## Li<sub>4</sub>Y<sub>8</sub>Zn<sub>3</sub>Ga<sub>21</sub>(110) (space group Fm-3m)
ML-r²SCAN results
E<sub>surf</sub>: 1.07 J/m2

## K<sub>3</sub>ZnCl<sub>5</sub>(101) (space group I4/mcm)
ML-r²SCAN results
E<sub>surf</sub>: 0.23 J/m2

## ordered K<sub>0.5</sub>Na<sub>0.5</sub>AgMgSiS<sub>4</sub>(012) (space group Pca2<sub>1</sub>)
ML-r2SCAN+rVV10 results
E<sub>surf</sub>: 0.54 J/m2

## KSc<sub>12</sub>Si<sub>14</sub>(100) (space group Cmmm)
ML-r²SCAN results
E<sub>surf</sub>: 0.57 J/m2

## Ti<sub>2</sub>Rh<sub>9</sub>Zn(210) (space group P4/mmm)
ML-r²SCAN results
E<sub>surf</sub>: 2.37 J/m2

## LiMgPdAl (space group P63mc), (10-10) surface
ML-r²SCAN results
E<sub>surf</sub>: 0.97 J/m2

## Zn<sub>4</sub>(NaH<sub>2</sub>)<sub>2</sub>ClF<sub>5</sub>(011) (space group Pm)
ML-r²SCAN results
E<sub>surf</sub>: 0.34 J/m2

## Nb<sub>10</sub>V<sub>14</sub>GaSe<sub>7</sub>H<sub>2</sub>(201) (space group Cmmm)
ML-PBEsol results
E<sub>surf</sub>: 1.84 J/m2

## Y5Ge2Bi (space group I4/mcm), (100) surface
ML-r²SCAN results
E<sub>surf</sub>: 1.02 J/m2

## ordered GaSb<sub>0.5</sub>As<sub>0.5</sub>(112) (space group P-4m2)
ML-r²SCAN results
E<sub>surf</sub>: 0.59 J/m2

## Mg<sub>7</sub>In<sub>3</sub>N<sub>2</sub>(110) (space group Cmmm)
ML-r²SCAN results
E<sub>surf</sub>: 0.85 J/m2

## BaCaPdAg (space group R3m), (01-11) surface
ML-r²SCAN results
E<sub>surf</sub>: 0.51 J/m2

## Y2Ru3Rh (space group R-3m), (10-11) surface
ML-r²SCAN results
E<sub>surf</sub>: 1.99 J/m2

## In<sub>4</sub>Al<sub>2</sub>S<sub>9</sub>(101) (space group P2<sub>1</sub>)
ML-r2SCAN+rVV10 results
E<sub>surf</sub>: 0.54 J/m2

## Ac<sub>2</sub>CaReO<sub>6</sub>(11-1) (space group P2<sub>1</sub>/c)
ML-r²SCAN results
E<sub>surf</sub>: 1.24 J/m2

## Na<sub>3</sub>Mg<sub>6</sub>Bi<sub>3</sub>BSb<sub>3</sub>N<sub>14</sub>(010) (space group Pmn2<sub>1</sub>)
ML-r2SCAN+rVV10 results
E<sub>surf</sub>: 0.97 J/m2